Formula  Space group  Case  Theory  Result
Rb3AsTe3  C2/c  (010) face  ML-r2SCAN+rVV10  VBM depth below vacuum 3.83 eV
ordered AlSb0.75As0.25  P-43m  -  ML-r2SCAN+rVV10  average linear thermal expansivity at T = 300 K 4.5 ppm/°C
CuZn (110) bonded to lithium fluoride (001) (rock salt type)  -  -  ML-r2SCAN+rVV10 with HSE06 band edges  n-SBH 6.29 eV
VW2S4  C2/m  -  ML-r²SCAN  modulus of rigidity 76 GPa